Estimated by a model fitted to DFT

[ML-r2SCAN+rVV10] Pm3̄m VIr₃(100)/P3̄m1 Sm₂O₂Se(011̄1) interface (remark: this method failed a lab check: work of separation): work per unit area to separate the interface into two free surfaces = 2.37 J/m^2
[ML-r2SCAN+rVV10] Fm3̄m HfN(100)/P3̄m1 TiSe₂(0001) interface: work per unit area to separate the interface into two free surfaces = 1.98 J/m^2
[ML-r2SCAN+rVV10] Pm3̄m LuPd(100)/Pm3̄n Nb₃Au(100) interface: work per unit area to separate the interface into two free surfaces = 3.47 J/m^2
[ML-r2SCAN+rVV10] Nb(110) on CaTiO3(100) (orthorhombic perovskite structure) (remark: this method failed a lab check: a work of adhesion's change between two substrates): reversible work per unit area to separate the interface into two free surfaces = 2.06 J/m^2
[ML-r2SCAN+rVV10] R-3c Ni3C(11-23) on P6/mmm YSi2(11-20): work per unit area to separate the interface into two free surfaces = 3.23 J/m^2
[ML-r2SCAN+rVV10] R32 Ni3Se2(10-11) on P63/mmc LiO(10-10) (remark: this method failed a lab check: work of separation): work per unit area to separate the interface into two free surfaces = 0.32 J/m^2
[ML-r2SCAN+rVV10] P63/mcm Ti5Si3(10-11) on P-3m1 Ta2C(01-11): work per unit area to separate the interface into two free surfaces = 3.79 J/m^2
[ML-r2SCAN+rVV10] Fd3̄m YNi₂(110)/Ama2 Sr₂SnS₄(100) interface (remark: this method failed a lab check: work of separation): work per unit area to separate the interface into two free surfaces = 2.24 J/m^2
[ML-r2SCAN+rVV10] Im3̄m Li(110)/P6₃/mmc Ru(101̄0) interface: work per unit area to separate the interface into two free surfaces = 2.63 J/m^2
[ML-r2SCAN+rVV10] Cmcm HfTe5(010) on F-43m NdPdBi(110) (remark: this method failed a lab check: work of separation): work per unit area to separate the interface into two free surfaces = 0.88 J/m^2
[ML-r2SCAN+rVV10] Pnnm FeSe₂(010)/Pna2₁ MgSiN₂(010) interface: work per unit area to separate the interface into two free surfaces = 0.56 J/m^2
[ML-r2SCAN+rVV10] Pb(111) bonded to V-ended VB₂(0001) (aluminium diboride type) (remark: this method has passed no lab check, and failed one on pairs that react): reversible work per unit area to separate the interface into two free surfaces = 2.81 J/m^2